(11-20) Cr₂Ir₃C surface [P-3m1, no. 164] by ML-PBEsol → vacuum work function 4.90 eV
DyTi35RuW [Pmn21], (110) surface by ML-r2SCAN → vacuum work function 3.54 eV
(001) La₂IrZn surface [P2₁/m, no. 11] by ML-r2SCAN+rVV10 → vacuum work function 2.45 eV
Cu4SnTe5 [I4/m], (110) surface by ML-r2SCAN+rVV10 → vacuum work function 4.95 eV
(210) Sr₂RuN₂ surface [I4/mmm, no. 139] by ML-r2SCAN → vacuum work function 2.48 eV
(110) Ni₅Ba₂O₂ surface [Imma, no. 74] by ML-r2SCAN → vacuum work function 2.56 eV
(104) Lu₈SnGe₃Au₈ surface [P4/mmm, no. 123] by ML-r2SCAN → vacuum work function 3.97 eV
La7Gd3SnAu21 [Fm-3m], (100) surface by ML-r2SCAN+rVV10 → vacuum work function 3.68 eV
(110) Zr₄FeZn surface [P4/mcc, no. 124] by ML-r2SCAN → vacuum work function 3.50 eV
(101) PdTaP surface [Pnma, no. 62] by ML-r2SCAN → vacuum work function 4.57 eV
(111) Sc₂CoNiGa₁₀ surface [P4/mmm, no. 123] by ML-r2SCAN → vacuum work function 4.28 eV
(110) tungsten digermanide surface [I4/mmm, no. 139] by ML-r2SCAN → vacuum work function 4.28 eV
(0001) Nb₄C₅ surface [P-6m2, no. 187] by ML-r2SCAN → vacuum work function 5.48 eV
(10-10) Hf₃AlAs₂ surface [P6₃/mmc, no. 194] by ML-r2SCAN → vacuum work function 3.92 eV
(001) NdNi₂B₂C surface [I4/mmm, no. 139] by ML-r2SCAN → vacuum work function 2.85 eV
(10-10) NaNi₂In₉ surface [P6/mmm, no. 191] by ML-r2SCAN+rVV10 → vacuum work function 3.87 eV